Estimated by a model fitted to DFT

Calculations on a Ni interstitial paired with a Be interstitial (Ni_i–Be_i) in baddeleyite-type HfO2 with ML-predicted HSE06 (remark: shallow levels aren't counted) yield a transition level above valence band (-1/-2) of 5.35 eV.
Calculations on a Li interstitial paired with In on the Si site (Li_i–In_Si) in 3C-SiC (space group F-43m) with surrogate HSE06 yield a binding energy (positive if they attract) (Fermi level at the conduction band's bottom) of 0.71 eV.
Calculations on a H interstitial paired with a Be interstitial (H_i–Be_i) in GaN with ML-estimated HSE06 yield a binding energy (positive if they attract) (Be_i(+2) + H_i(-1) → Be_i–H_i(+1)) of 2.06 eV.
Calculations on Mn on the Al site paired with Ge on the Al site (Mn_Al–Ge_Al) in corundum (Al2O3) with ML-predicted HSE06 (remark: shallow levels aren't counted) yield a transition level above valence band (-2/-3) of 7.78 eV.